These calculated values have been blurred a little, so none is exact.

The value we adopt for the approximate r²SCAN+rVV10 with HSE06 band edges electron barrier from the lower sheet into the upper of a GaS/ZrS₃ van der Waals heterostructure is 1.06 eV.
Here the partition energy (inside In0.25Ga0.75As less inside GaAs) for Se_As at the In₀.₂₅Ga₀.₇₅As/GaAs(001) interface (1.56·10¹⁴ at./cm²) is given by approximate r2SCAN as -0.07 eV.
With the approximate HSE06 functional, the binding energy (positive if they attract) (between neutral defects) for a nearest-neighbor Mg_{Hf}–C_{O} pair in monoclinic HfO₂ works out to 5.07 eV.
Entry for the ZrH₂ (101)/Lu₂O₃ (110) interface (remark: this method failed a lab check: work of separation): approximate r²SCAN+rVV10 work of separation = about 1.5 J/m².
In approximate r2SCAN, the top of the highest hop in which the guest moves associated with vacancy-mediated aluminum diffusion on the gold sublattice in Au is about 0.95 eV.
Our approximate r²SCAN+rVV10 with HSE06 band edges estimate of the valence offset (film less substrate) for CaF₂ (111)/SnS (100) is -5.02 eV.
With the approximate HSE06 functional, the top of the highest hop in which the guest moves for vacancy-mediated boron diffusion on the carbon sublattice in 3C-CSi (q=+1) works out to about 4.10 eV.
[approximate r²SCAN+rVV10 with HSE06 band edges] The hole barrier from the lower sheet into the upper for Mo0.25W0.75Te2 on WTeSe (remark: this method failed a lab check: barrier for holes) is about -0.32 eV.
